Approximate values from a learned model for materials that may not exist (not calculations)

## SrScAgS3 (Pnma, orthorhombic)
ML-r2SCAN+rVV10 results
K/μ: 2.03

## Ca3In11Sn4Ru2 (P-3m1, trigonal)
ML-r2SCAN results
density: 6.68 g/cm3

## UOF4 (R3m)
ML-r2SCAN shifted to the HSE06 gap + spin-orbit coupling results
no(589 nm): 1.65

## Mg2TiAg4Ge (P4/mmm, tetragonal)
ML-r2SCAN results
θD: 260 K